Surrogate-model predictions

Pnma Nb2C(100) on P63/mcm Ta5N6(0001) / estimated r²SCAN+rVV10 / separation work: 4.43 J/m^2
SiO₂ (101) (P4₁2₁2) covered by ThN (111) / estimated r²SCAN+rVV10 (remark: this method failed a lab check: work of separation) / separation work: 3.24 J/m^2
NiTe₂ (0001) covered by NiSi (001) / estimated r²SCAN+rVV10 / separation work: 1.22 J/m^2
BaWO₄ (001) covered by PtP₂ (100) / estimated r²SCAN+rVV10 / separation work: 0.84 J/m^2